Estimated by a model fitted to DFT

estimated hybrid DFT (HSE06) gives C on Si's site next to Co on Si's site in diamond cubic Si in Fd-3m an Eb ((C(Si)–Co(Si))× formed from C(Si)× + Co(Si)×, positive = bound) of 0.49 eV. ML-estimated hybrid DFT (HSE06) gives the complex formed by substitutional Na on the W site and substitutional Si on the S site (Na(W)–Si(S)) in 2H-tungsten disulfide (remark: shallow levels aren't counted) an Ec − ε(3−/2−) of 0.12 eV.